Estimates for ideal, clean interfaces

film of Zn(0001) on CdF₂(110) | estimated r2SCAN+rVV10 (remark: this method failed a lab check: a work of adhesion's change between two substrates) | work of separation (WoS): 0.88 J/m^2
film of Bi(0001) on RuO₂(101) | estimated r2SCAN+rVV10 (remark: this method has passed no lab check, and failed one on pairs that react) | work of separation (WoS): 0.78 J/m^2
YMg(100)/BaZnF₄(110) interface | estimated r2SCAN+rVV10 (remark: this method failed a lab check: work of separation) | work of interfacial separation: 2.35 J/m^2
Li₂S(111)/YCuS₂(001) interface | estimated r2SCAN+rVV10 | work of interfacial separation: 0.54 J/m^2
P-3m1 TiTe2(0001) on R-3m LaSb5O12(10-14) | estimated r2SCAN+rVV10 (remark: this method failed a lab check: work of separation) | work of interfacial separation: 0.2 J/m^2
film of Co(0001) on Pd-terminated PdCoO₂(0001) | estimated r2SCAN+rVV10 (remark: this method has passed no lab check, and failed one on pairs that react) | work of separation (WoS): 4.91 J/m^2
FeRh(100)/HoAs(100) interface | estimated r2SCAN+rVV10 | work of interfacial separation: 3.12 J/m^2
CuGaTe₂(110)/Sc₂Te₃(001) interface | estimated r2SCAN+rVV10 | work of interfacial separation: 0.92 J/m^2
Mg(0001)/LaRh(001) interface | estimated r2SCAN+rVV10 | work of interfacial separation: 1.64 J/m^2
CaPtF₆(01-12)/AgAlSe₂(103) interface | estimated r2SCAN+rVV10 | work of interfacial separation: 0.64 J/m^2
Fd-3m PrPt2(110) on Pm-3m TiRe(110) | estimated r2SCAN+rVV10 | work of interfacial separation: 4.01 J/m^2
Pnma NiSi(001) on Pnma Ru4Si3(010) | estimated r2SCAN+rVV10 | work of interfacial separation: 3.38 J/m^2
HoMg(110)/Hf₃Ge(100) interface | estimated r2SCAN+rVV10 | work of interfacial separation: 2.67 J/m^2
Pm-3n Nb3Au(110) on Pm-3m ScAl3(110) | estimated r2SCAN+rVV10 | work of interfacial separation: 3.6 J/m^2
P63/mmc Mg(10-10) on Fm-3m CaF2(110) | estimated r2SCAN+rVV10 (remark: this method failed a lab check: work of separation) | work of interfacial separation: 0.62 J/m^2
P63/mmc Ru(10-10) on Fm-3m Fe3Si(100) | estimated r2SCAN+rVV10 | work of interfacial separation: 5.53 J/m^2
YH₂(110)/LaRh₂(111) interface | estimated r2SCAN+rVV10 | work of interfacial separation: 2 J/m^2
RuAl(110) on ScN(001) (rock salt structure) | estimated r2SCAN+rVV10 (remark: this method failed its lab check) | work of separation (WoS): 1.77 J/m^2
α-W(100)/Ti₈C₅(0001) interface | estimated r2SCAN+rVV10 | work of interfacial separation: 5.51 J/m^2
LaTe(100)/PtGe₂(110) interface | estimated r2SCAN+rVV10 | work of interfacial separation: 1.47 J/m^2
I41/amd Sn(110) on P6222 TaGe2(10-11) | estimated r2SCAN+rVV10 | work of interfacial separation: 1.83 J/m^2
SrZnF₄(001)/NiWO₄(120) interface | estimated r2SCAN+rVV10 | work of interfacial separation: 1.05 J/m^2
P4/mmm TiAl(101) on P-3m1 BaMg2P2(10-11) | estimated r2SCAN+rVV10 (remark: this method failed a lab check: work of separation) | work of interfacial separation: 1.05 J/m^2
IrSi(101)/Ba₂Nb₅O₉(001) interface | estimated r2SCAN+rVV10 | work of interfacial separation: 1.73 J/m^2
ZrGe₂(021)/ZrSi₂(021) interface | estimated r2SCAN+rVV10 | work of interfacial separation: 2.97 J/m^2
V₂B₃(010)/GaSb(110) interface | estimated r2SCAN+rVV10 (remark: this method failed a lab check: work of separation) | work of interfacial separation: 2.8 J/m^2
WC(10-10)/Pd₄S(110) interface | estimated r2SCAN+rVV10 | work of interfacial separation: 3.58 J/m^2
ZrIr₃(100)/HfTe₃(001) interface | estimated r2SCAN+rVV10 | work of interfacial separation: 2.32 J/m^2
P63/mmc Ti(0001) on P-3m1 SrZn2P2(0001) | estimated r2SCAN+rVV10 (remark: this method failed a lab check: work of separation) | work of interfacial separation: 2.62 J/m^2
ZrSi(010)/VRh₃(111) interface | estimated r2SCAN+rVV10 | work of interfacial separation: 4.36 J/m^2
TiGe₂(001)/K(111) interface | estimated r2SCAN+rVV10 | work of interfacial separation: 0.94 J/m^2
I-43d Sc4C3(110) on Pm-3m K3OI(110) | estimated r2SCAN+rVV10 | work of interfacial separation: 1.21 J/m^2